Estimates, from a fitted model

# ML-estimated bandgap [eV]; ML-estimated Debye temperature [kelvin]; ML-estimated bulk modulus [GPa]
CdCl2.4CsF0.6 = 5.10 219 36
TiCo0.9Mn0.1Sb = 0.85 391 130
Y0.21Er0.79VO4 = 3.65 428 140
SmVCd2S6 = 1.42 248 52
SrBe2Sb1.94P0.06 = 0.74 298 54
Cs2Zn6S7 (P4_2nm) = 3.63 257 41
PrSeClO3 = 4.66 279 56
K0.6Na0.4NbSe2O7 = 3.76 316 33